AlGeS has an ML-estimated fundamental gap of approximately 2.0 eV.
BaVB2NO5 has an ML-estimated fundamental gap of approximately 2.4 eV.